crystal, symmetry, system, theory, remark, result
monoclinic BaAl3 intermetallic, P21/m, (10-1) surface, ML-r2SCAN, -, surface energy 0.70 J/m2
LaCaGe, Pnma, (001) surface, ML-r2SCAN, -, surface energy 0.77 J/m2
trigonal scandium molybdenum oxide (Sc2MoO6), P321, -, ML-r2SCAN, -, formation energy -3.06 eV/atom
orthorhombic magnesium aluminum sulfide (MgAl4S7), Pmn21, Mg self-interstitial, ML-HSE06, further charges may be stable, transition level above valence band (+1/0) 3.49 eV